Estimated by a model fitted to DFT

compound & functional & remark & work of separation [J/m²] \\
\hline
NiF$_{2}$(110) [P4$_{2}$/mnm] with a W$_{2}$B(101) [I4/mcm] overlayer & estimated r²SCAN+rVV10 & this method failed a lab check: work of separation & 1.4 \\
film of Y(0001) on SrHfO$_{3}$(001) & estimated r²SCAN+rVV10 & this method failed a lab check: a work of adhesion's change between two substrates & 1.8 \\
CaCN$_{2}$(01-12) [R-3m] with a B$_{6}$As(10-11) [R-3m] overlayer & estimated r²SCAN+rVV10 & - & 1.2 \\
Ca$_{3}$VN$_{3}$(001) [Cmcm] with a Pd$_{3}$Sn(110) [Pm-3m] overlayer & estimated r²SCAN+rVV10 & this method failed a lab check: work of separation & 2.2 \\